{"compound": "GaAl₂Cu₃Te₆", "space_group": "C2", "system": "point defect Al_Cu", "method": "ML-r2SCAN with HSE06 band edges", "remark": "further charges may be stable", "(+/0) donor level above the valence band [eV]": 1.11}
{"compound": "SrZrO3", "space_group": "P21/m", "system": "O vacancy", "method": "ML-HSE06 hybrid DFT", "remark": "further charges may be stable", "(+/0) donor level above the valence band [eV]": 4.11}
{"compound": "hafnium molybdate", "space_group": "C2/c", "system": "point defect Cl_O", "method": "ML-HSE06 hybrid DFT", "remark": "further charges may be stable", "(+/0) donor level above the valence band [eV]": 3.09}
{"compound": "Ru₂Ho₂O₇ pyrochlore", "system": "point defect V_O", "method": "ML-DD-RSH-CAM", "remark": "further charges may be stable; 4f levels left out", "(+/0) donor level above the valence band [eV]": 1.82}
{"compound": "germanium(IV) nitride", "space_group": "Fd-3m", "system": "point defect Sb_Ge", "method": "ML-HSE06 hybrid DFT", "remark": "further charges may be stable", "(+/0) donor level above the valence band [eV]": 3.44}
{"compound": "SrHfS3", "space_group": "Pnma", "system": "La on Sr's site", "method": "ML-HSE06 hybrid DFT", "remark": "further charges may be stable", "(+/0) donor level above the valence band [eV]": 2.29}
{"compound": "monoclinic BiBa₂SbO₆", "system": "point defect C_O", "method": "ML-DD-RSH-CAM", "remark": "further charges may be stable", "(+/0) donor level above the valence band [eV]": 1.68}
{"compound": "ordered Ba₁.₅Ca₀.₅Si", "space_group": "Ibam", "system": "point defect Eu_Ba", "method": "ML-HSE06 hybrid DFT", "remark": "further charges may be stable", "(+/0) donor level above the valence band [eV]": 0.16}